| Compound | Symmetry | System | Functional | Result |
|---|---|---|---|---|
| monolayer PdS2 on Cr(100) | - | - | ML-r²SCAN+rVV10 | unrelaxed work of separation 6.50 J/m² |
| Sc4YLa3O12 | #6 | absolute temperature 300 K | ML-r²SCAN+U | isotopically pure lattice thermal conductivity 3.9 W/(m K) |